Crystal	Space group	Theory	Vibrational free energy F_vib at T = 1000 K [meV atom⁻¹]
trigonal Sr₂Li₂CrN₉	P3₁21, no. 152	ML-DFT (r2SCAN)	-204
BaSr2I3F3	P4/nmm	ML-r²SCAN+rVV10	-464
monoclinic Ag₂CdSnS₄	Pm, no. 6	ML-r²SCAN+rVV10	-451
monoclinic SrCu(SeO₃)₂	C2/c, no. 15	ML-DFT (r2SCAN)	-259
monoclinic Ca₅SrS₆	C2/m, no. 12	ML-DFT (r2SCAN)	-344
triclinic Sn₂Ge₂CrF₁₂	P1, no. 1	ML-DFT (r2SCAN)	-340
orthorhombic NaAl₂CdAgS₅	Amm2, no. 38	ML-r²SCAN+rVV10	-361
ZnNiFe4O8	R3m	ML-r²SCAN+U	-203
orthorhombic RbHf₄N₅	Pmna, no. 53	ML-DFT (r2SCAN)	-261
cubic Hf₄Ti₅Mn₅N₁₄	Pn3̄, no. 201	ML-DFT (r2SCAN)	-210
tetragonal BiRhSiO₆	P4₂nm, no. 102	ML-r²SCAN+U	-172
La2TcO5	I4/m	ML-DFT (r2SCAN)	-255
cubic NbMnRuGa	F4̄3m, no. 216	ML-DFT (r2SCAN)	-380
Lu2MgS4	Fd-3m	ML-DFT (r2SCAN)	-356
hexagonal Mg₂Co₃O₈	P6₃mc, no. 186	ML-r²SCAN+U	-134
C4H12N2S2Zn	C2/c	ML-r²SCAN+rVV10	36